Machine-learning estimates for materials that may not exist (not first-principles results)

When Si0.46875Ge0.53125/Zn0.8125Cd0.1875Se on Si(001) is calculated with ML-HSE06 with spin–orbit coupling (remark: this method failed a lab check), the hole barrier from the first layer into the second is 0.96 eV.

When the PbCd<sub>5</sub>O<sub>4</sub>(BO<sub>3</sub>)<sub>2</sub>(001) surface (Pnma) is calculated with ML-r2SCAN, the ionization energy is 5.94 eV.

We ran ML-r2SCAN+rVV10 with HSE06 band edges on a trigonal La<sub>2</sub>O<sub>3</sub>(0001)/tetragonal La<sub>2</sub>O<sub>2</sub>Te(101) heterostructure and found that its valence offset (film less substrate) is -2.49 eV.

When Er3Rh2Pt7 (R-3m) is calculated with ML-r2SCAN, the plasma frequency is 3.25 eV.

When As vacancy in LiZnAs (P4/nmm) is calculated with ML-r2SCAN+rVV10 with HSE06 band edges (remark: further charges may be stable), the transition level above valence band (+1/0) is 0.84 eV.

We ran ML-r2SCAN on Tl<sub>3</sub>PO<sub>4</sub> (Imm2) and found that its electronic permittivity by r2SCAN is 4.49.

We ran ML-r2SCAN+rVV10 with HSE06 band edges on F-43m ZnTe(110) on P42/mnm SnO2(100) and found that its valence offset (film less substrate) is 3.02 eV.

When BaCu2SnPt (P4/nmm) is calculated with ML-r2SCAN, the shear modulus is 22.8 GPa.

We ran ML-r2SCAN on one aluminum and one gadolinium atom with their lattice sites swapped in Gd<sub>12</sub>Al<sub>20</sub>O<sub>47</sub>S (P1) (charge: 0) and found that its energy to exchange two nearby atoms is 3.14 eV.

We ran ML-r2SCAN on the Ca<sub>3</sub>LaZn<sub>7</sub>Ga<sub>5</sub>Pt<sub>2</sub>(010) surface (P1) and found that its surface energy is 1.03 J/m2.

We ran ML-r2SCAN+rVV10 with HSE06 band edges on Al<sub>3</sub>Sc(111)/ZrO<sub>2</sub>(001) (baddeleyite structure) and found that its electron barrier is 0.93 eV.

We ran ML-r2SCAN on V<sub>Ca</sub><sup>×</sup> in CaAl<sub>2</sub> (P4<sub>2</sub>/mmc) (calcium-rich environment) and found that its defect formation energy is 2.18 eV.